Estimated by a model fitted to DFT

alpha-gallium nitride, nickel–aluminum defect pair (Ni_i–Al_Ga); ML-estimated HSE; pairing energy ((Al_Ga–Ni_i)^{•} formed from Al_Ga^{×} + Ni_i^{•}, positive if bound) 0 eV